Values estimated by a neural network for known or invented materials (not first-principles results):

ML-r2SCAN+rVV10 gives amorphous Hf66Ca22Y12 oxynitride with 39% N (remark: a learned potential made the glass) a formation energy of -2.84 eV/atom.